Estimates, from a fitted model

# ML-estimated Debye temperature Θ_D [kelvins]; ML-estimated temperature of fusion [K]; ML-estimated bulk modulus [GPa]; ML-estimated room-temperature thermal conductivity [W/(m K)]
K3CrS6: 220 849 20 1.22
RbSb2O6: 380 1616 110 4.90
HgBi3SO4: 180 1006 45 0.86
Pm-3m LaAl6: 420 1417 73 46.6
NaMg2: 330 680 22 62
CsZn0.6Sb1.5Ir0.5: 150 1073 24 0.86
Al3Co: 550 1383 120 9.1
BaY2Se4: 240 1822 55 1.53
Cu2ZnAsO12: 290 640 27 3.06
Br2Co2N3Nd3: 270 1528 78 2.53
P63mc HoSiAu: 300 1789 110 3.25
I4/mmm FeCo2Si2: 530 1494 200 15.3
Li3Bi2: 180 823 30 11.3
LuCa4B4: 360 1518 55 11.2
LaAs2Ir3: 270 1910 170 8.0
Zn1.6Cd1.4P2: 270 1171 68 2.16